Values estimated by a neural network for possibly hypothetical materials (not simulated directly):

Calculations on monoclinic Rb2NaIF2 [P21/m] with ML-r2SCAN shifted to the HSE06 gap+SOC yield a predicted absorption edge offset above E_g of 0.102 eV.